Surrogate-model predictions

Cmcm SrSn(010) on Cmce Ga(100) by ML-predicted r²SCAN+rVV10 -> ideal work of separation 1.1 J m-2
Pm-3m YMg (100)/Fm-3m MnS (100) junction by ML-predicted r²SCAN+rVV10 (remark: this method failed a lab check: work of separation) -> ideal work of separation 2.14 J m-2
P63/mmc PdTe (10-10)/Fm-3m Cu (111) junction by ML-predicted r²SCAN+rVV10 -> ideal work of separation 1.84 J m-2
P-6m2 WN (10-10)/P6/mmm YCu5 (11-21) junction by ML-predicted r²SCAN+rVV10 -> ideal work of separation 2.45 J m-2
P63/mmc Nb2GaC(0001) on I-42m Ag2BaGeS4(110) by ML-predicted r²SCAN+rVV10 (remark: this method failed a lab check: work of separation) -> ideal work of separation 2.74 J m-2
Fm-3m LaSb (100)/I4/mcm Ba3SiO5 (001) junction by ML-predicted r²SCAN+rVV10 (remark: this method failed a lab check: work of separation) -> ideal work of separation 0.73 J m-2
Pm-3m FeRh (100)/I4/mmm XeF2 (101) junction by ML-predicted r²SCAN+rVV10 (remark: this method failed a lab check: work of separation) -> ideal work of separation 6.81 J m-2
P63/mcm Ti5Si3 (10-10)/P63/mmc AlTi4N3 (0001) junction by ML-predicted r²SCAN+rVV10 -> ideal work of separation 4.71 J m-2
film of Ce (111) on FeB-structured TiB (101) by ML-predicted r²SCAN+rVV10 (remark: this method has passed no lab check, and failed one on pairs that react) -> ideal work of separation 3.5 J m-2
Pnma InSbS3(001) on Pnma GeSe(100) by ML-predicted r²SCAN+rVV10 -> ideal work of separation 0.28 J m-2
Fm-3m Cs2TeCl6 (100)/F-43m BN (100) junction by ML-predicted r²SCAN+rVV10 -> ideal work of separation 0.33 J m-2
Ni(111) on MoSi2(101) (molybdenum disilicide structure) by ML-predicted r²SCAN+rVV10 (remark: this method has passed no lab check, and failed one on pairs that react) -> ideal work of separation 4.47 J m-2
P63/mmc Re (10-10)/P312 SrGeTeO6 (11-20) junction by ML-predicted r²SCAN+rVV10 (remark: this method failed a lab check: work of separation) -> ideal work of separation 3.06 J m-2
P63/mmc Ta2AlC (0001)/Pm-3m TiIr3 (110) junction by ML-predicted r²SCAN+rVV10 -> ideal work of separation 6.53 J m-2
Cmcm ScGe2 (010)/P-3m1 Ni2In3 (10-10) junction by ML-predicted r²SCAN+rVV10 -> ideal work of separation 2.38 J m-2
Ce(001) on LiGaO2(100) (β-NaFeO2 structure) by ML-predicted r²SCAN+rVV10 (remark: this method failed a lab check: a work of adhesion's change between two substrates) -> ideal work of separation 2.4 J m-2